# Neural-network predictions for real and hypothetical materials

crystal  symmetry  system  method  remark  result
Ga2Mo3C  P4_132, No. 213  (211) surface  ML-r²SCAN+rVV10  -  surface energy 2.22 J m-2
interface of In0.8125Ga0.1875As with In0.8125Ga0.1875P, (110) orientation, at the in-plane lattice constant of InP  -  -  ML-HSE06 with spin–orbit coupling  this method failed a lab check  valence band step from In0.8125Ga0.1875P to In0.8125Ga0.1875As 0.51 eV
YCrIrO6  P-31c  -  ML-r²SCAN+U  without LO-TO splitting  highest-frequency Γ mode without LO–TO splitting 715 1/cm
GeBiPd2Rh7  P3, No. 143  -  ML-DFT (r2SCAN)  -  modulus of rigidity 65 GPa
amorphous SiO2/HfO2 gate stack with 50% Be–50% Pm oxide dipole layer  -  -  ML-DFT (r2SCAN)  a learned potential made the glass; this method failed a lab check; the HfO2 is largely crystalline  change in threshold voltage -0.291 V
interface of In0.0625Al0.9375P with AlAs, (001) orientation, at the in-plane lattice constant of In0.5625Al0.4375P  -  -  ML-HSE06 with spin–orbit coupling  this method failed a lab check  conduction band step from In0.0625Al0.9375P to AlAs 0.38 eV
Bi3Cd2I  C2/c, No. 15  -  ML-r²SCAN+rVV10  -  ΔEf -0.11 eV atom⁻¹
MgDyB4  Pbam, No. 55  -  ML-hybrid DFT (HSE06)  4f levels left out  predicted band-gap energy 0.00 eV
Nb3Te(111) contact to AlN(11-20)  -  -  ML-r²SCAN+rVV10 with HSE06 band edges  this method failed a lab check  electron barrier height 2.58 eV
Sn2CaS5  Pmmn, No. 59  -  ML-r²SCAN and r²SCAN+rVV10  -  static dielectric constant 11.3
Ir(001) on B-ended ReB2(0001) (rhenium diboride structure)  -  -  ML-r²SCAN+rVV10  this method failed a lab check  ideal work of separation 4.39 J m-2
Ba3Al4O9  R32  (10-14) surface  ML-r²SCAN+rVV10  -  surface energy 1.28 J m-2
a-Ge–Si–As–Te–Se (17 at.% Ge, 11 at.% Si, 23 at.% As, 45 at.% Te and 4 at.% Se)  -  -  an ML model of a learned potential  -  mass per unit volume 4.81 g/cm3
a-Si-Y-Ta-O-N (cation ratio Si:Y:Ta = 48:36:16, N/(N+O) = 0.31)  -  -  ML-hybrid DFT (HSE06)  a learned potential made the glass  predicted bandgap energy with band tails included 3.93 eV
ordered Ba0.5Ca0.5CuF4  I-4, No. 82  -  ML-DFT (r2SCAN)  -  modulus of rigidity 18.9 GPa
GeS monolayer/Mo(110) interface  -  -  ML-r²SCAN+rVV10 with HSE06 band edges  this method failed a lab check  electron barrier height 1.04 eV
amorphous silicon aluminum titanium boron oxide (Al/(Si+Al+Ti+B) = 0.09, Ti/(Si+Al+Ti+B) = 0.07, B/(Si+Al+Ti+B) = 0.05)  -  -  ML-r²SCAN+rVV10  a learned potential made the glass  density (d) 2.29 g/cm3
Sr10Ba20Br4N15Cl8F3  Cm, No. 8  -  ML-DFT (r2SCAN)  without LO-TO splitting  highest-frequency Γ mode without LO–TO splitting 477 1/cm
AgPdHf  I4mm, No. 107  -  ML-DFT (r2SCAN)  -  plasma energy 4.23 eV
Al0.125Ga0.875As0.125P0.875/Zn0.4375Cd0.5625S on GaAs(001)  -  -  ML-HSE06 with spin–orbit coupling  this method failed a lab check  conduction band step from Al0.125Ga0.875As0.125P0.875 to Zn0.4375Cd0.5625S -0.40 eV
TiCu3LiSe4  P-43m, No. 215  300 K  ML-r²SCAN+rVV10  -  lattice thermal conductivity κ_pure of isotopically pure material 4.5 W m⁻¹ K⁻¹
InZn2Rh4Mg  P4/mmm, No. 123  -  ML-DFT (r2SCAN)  -  incompressibility 173 GPa
ordered TaInSi0.5Ge0.5O6  P312, No. 149  point defect Va_In  ML-hybrid DFT (HSE06)  further charges may be stable  acceptor ionization energy (0/-1) 1.38 eV
Y2Ge3Zn8In6  P4_2/mmc, No. 131  -  ML-DFT (r2SCAN)  -  intrinsic resistivity at 300 K 31.1 μΩ cm